Within ML-r2SCAN meta-GGA, Ta2WB in P4/mmm is found to have a predicted band gap with SOC of 0.0 eV.